Surrogate-model predictions.

Ca6Sb2Te3 (C2/m), Ca vacancy | ML-hybrid DFT (HSE06) (remark: further charges may be stable) | acceptor ionization energy (0/-1): 0.2 eV
rhombohedral InSe(0001)/hexagonal WSe2(0001) heterointerface | ML-r2SCAN+rVV10 with HSE06 band edges | hole barrier from InSe into WSe2: -0.5 eV
β-NbBiO4, F_O, at the defect's most favorable μ limit | ML-r2SCAN with HSE06 band edges (remark: further charges may be stable) | ΔHf (EF = E_VBM + Eg/2): -0.3 eV
Mo5Te7 (No. 12) | ML-r2SCAN+rVV10 | elastic shear modulus: 21 GPa